Estimates, from a fitted model

# ML-estimated high-frequency relative permittivity; ML-estimated total thermal conductivity [W/(m K)]; ML-estimated volume per atom [Å³]
Tb2HBr7 is 3.68, 0.64, 29.1
K0.98Rb0.02AlSe2 is 4.07, 1.4, 28.3
CeO4Ti is 5.7, 5.4, 12.29
Na0.6Rb0.4CrTe2 is 9.1, 1.3, 27.8
Fe2Na4Se5 is 5.5, 1.6, 24.4
CoSmRb2Br3Cl4 is 3.01, 0.66, 30.2
CaNaSb (P4/nmm, #129) is 7.8, 2.2, 29.7
CaZr0.19Ti0.81O3 is 5.2, 2.6, 11.52
Gd1.75Y0.25O3 is 3.85, 4.2, 15.56
As1.5P0.5O5 is 3.10, 6.4, 11.86
Hf3Rb4Te16 is 9.1, 0.70, 35.9
Nb2NdKO7 is 4.21, 1.3, 14.35
Ge2Sb2Te4S is 32.2, 0.50, 28.2
AlNaS2 is 3.83, 3.2, 22.0
Ag6Mn3Y3P5O11 is 5.4, 1.9, 13.91
copper(II) hexafluoroantimonate (CuSb2F12) is 2.05, 2.1, 13.74
Al0.64In0.13Ga0.23N0.94B0.06 is 4.65, 7.2, 11.09
antimony nitride (SbN) (Fm-3m, #225) is 13.8, 18, 15.34
Al0.5In0.5N is 5.1, 28, 12.63
Zn2Cd3Ga6O14 is 3.71, 7.1, 11.58
Mo2CaTl2O8 is 3.99, 1.3, 16.87
MoDyO4 is 4.70, 4.2, 12.68
Cd0.88Zn0.12O is 5.1, 4.2, 12.78
sulfur monoxide (SO) is 3.18, 4.3, 19.49